Rough figures, taken from calculations and perturbed at random

## InGaZnO4 (P2/m), complex of Al on the Zn site and a V_Ga vacancy, an ordered alloy
approximate HSE06 results
remark: the host may rearrange around Al_Zn–v_Ga(+1); Al_Zn–v_Ga can rearrange into a lower defect; the host may rearrange around v_Ga(0); v_Ga can rearrange into a lower defect
energy lowering upon pairing, Al_Zn(+1) + v_Ga(0) → Al_Zn–v_Ga(+1): 0.88 eV

## 4H-SiC (P63mc), Cl on C's site next to Ga on Si's site
approximate HSE06 results
transition level for 0/-1 relative to the VBM: 3.17 eV

## alpha-GaN, In on Ga's site next to S on N's site
approximate HSE06 results
binding energy (positive if they attract) (Fermi level at the valence band's top): -0.1 eV

## TaN (P-6m2), vacancy-mediated F diffusion, WC-type, on N's site, paired with a vacancy of N
approximate r2SCAN results
rate-limiting migration barrier (within the (0 0 1) plane): 3.6 eV

## 2H-WSe2, P on Se's site next to a vacancy of W
approximate HSE06 results
remark: P_Se–v_W(0) can rearrange into a lower defect; P_Se–v_W can rearrange into a lower defect
binding energy associated with P_Se(0) + v_W(0) → P_Se–v_W(0): 0.87 eV

## silicon, Ge_Si-C_i complex
approximate HSE06 results
equilibrium binding energy at the valence band's top: -0.03 eV

## alpha-Al2O3 (R-3c), Zn_Al-Zr_Al pair
approximate HSE06 results
remark: Zn_Al–Zr_Al(-3) has rearranged away from the named sites; some electrons of Zn_Al–Zr_Al(-3) may be the host's own
-1/-3 charge-state transition energy above the VBM: 7.82 eV

## bixbyite In2O3, Sn at an In site paired with W at an In site
approximate HSE06 results
+4/+3 level relative to the VBM: 1.96 eV

## monoclinic HfO2 (P21/c), Mg_Hf-Y_Hf complex
approximate HSE06 results
remark: the host may rearrange around Mg_Hf–Y_Hf(+2); the host may rearrange around Mg_Hf–Y_Hf(+1)
transition level above valence band (+2/+1): 0.03 eV

## cassiterite (SnO2), Al-on-Sn substitution and substitutional In on the Sn site side by side
approximate HSE06 results
remark: Al_Sn–In_Sn(+2) can rearrange into a lower defect; the host may rearrange around Al_Sn–In_Sn(+2); the host may rearrange around Al_Sn–In_Sn(+1)
+2/+1 ionization level above the VBM: -0.04 eV

## wurtzite AlN, 1NN complex of a single Ca atom replacing Al with Be substituting for Al
approximate HSE06 results
transition level above valence band (-1/-2): 2.18 eV

## hafnon, HfSiO4, nitrogen at an oxygen site beside nitrogen at an oxygen site
approximate HSE06 results
binding energy (positive if they attract) (N_O(0) + N_O(0) → N_O–N_O(0)): 1.56 eV

## ZrO2 (P21/c), S on the O site paired with a O vacancy [+2], monoclinic
approximate r2SCAN results
migration energy (within the (1 0 0) plane): 2.08 eV

## Hf0.5Zr0.5O2 in hafnia's polar orthorhombic form, with Hf and Zr in alternate (001) planes, Ga on Hf's site next to N on O's site
approximate HSE06 results
complex binding energy for total charge +2: 1.68 eV

## zinc-blende GaAs (F-43m), C on As's site next to a vacancy of As
approximate HSE06 results
remark: v_As can rearrange into a lower defect
binding energy of the neutral pair: 1.28 eV

## rhombohedral perovskite LaAlO3, complex of substitutional fluorine on the oxygen sublattice and nitrogen in place of one oxygen atom
approximate HSE06 results
remark: the host may rearrange around F_O–N_O(+2)
association energy for F_O(+1) + N_O(+1) → F_O–N_O(+2): 0.23 eV

## fluorite CaF2, V_Ca vacancy paired with interstitial hydrogen
approximate HSE06 results
remark: the host may rearrange around v_Ca–H_i(+1); the host may rearrange around v_Ca(0)
complex binding energy for total charge +1: 1.57 eV

## zinc-blende SiGe (F-43m), P_Ge-Sb_Si complex, an ordered alloy
approximate HSE06 results
binding energy at E_F = the conduction band's bottom: 0.49 eV

## h-BN (P63/mmc), first-neighbour pair formed by a single C atom replacing N and substitutional B on the N site
approximate HSE06 results
remark: B_N–C_N(-3) may not be converged
-2/-3 charge-state transition energy above the VBM: 5.02 eV

## low quartz (SiO2), N on the O site
approximate HSE06 results
ε(0/-1) referenced to the valence band edge: 3.08 eV

## zinc-blende InP, C on P's site next to C on P's site
approximate HSE06 results
binding energy (Fermi level at mid-gap): 0.19 eV

## cubic BAs (F-43m), one Si atom in place of a host As atom next to a vacancy left by a missing B atom
approximate HSE06 results
pair binding energy for a Fermi level at mid-gap: 0.07 eV

## bixbyite Sc2O3, V_Sc vacancy beside Mg substituting for Sc
approximate HSE06 results
remark: Mg_Sc–v_Sc(+2) can rearrange into a lower defect; the host may rearrange around Mg_Sc–v_Sc(+2); Mg_Sc–v_Sc(+1) can rearrange into a lower defect; the host may rearrange around Mg_Sc–v_Sc(+1)
thermodynamic charge transition level (+2/+1) from the valence band: 0.1 eV

## Ir (Fm-3m), Sn_Ir–V_Ir complex, fcc
approximate r2SCAN results
hopping barrier for long-range diffusion (in all three dimensions): 3.09 eV